Estimates for ideal, clean interfaces

Within ML-predicted r²SCAN+rVV10, TiIr3(110) [Pm-3m] grown on LiBr(110) [Fm-3m] (remark: this method failed a lab check: work of separation) is found to have a work of separation of 1.1 J/m².
Fm-3m ThP(100) on Cmc21 SrBi2Ta2O9(100) was studied in ML-predicted r²SCAN+rVV10 (remark: this method failed a lab check: work of separation), where its work of separation equals 2.3 J/m².
Within ML-predicted r²SCAN+rVV10, Cs(110) [Im-3m] grown on Cr3Si(110) [Pm-3n] is found to have a work of separation of 1 J/m².
Pm-3m SrMnO3(111) on P63mc ZnO(10-10) was studied in ML-predicted r²SCAN+rVV10, where its work of separation equals 1.6 J/m².